Machine-learning estimates, not calculations

Crystal  Symmetry  Case  Functional  E<sub>b</sub> (Mn<sub>Hf</sub><sup>••</sup> + Zr<sub>Hf</sub><sup>×</sup> ⇌ (Mn<sub>Hf</sub>–Zr<sub>Hf</sub>)<sup>••</sup>, energy released on pairing) [eV]
monoclinic hafnium dioxide  #14  Zr dopant on a Hf site complexed with a Mn dopant on a Hf site  ML-predicted HSE06  0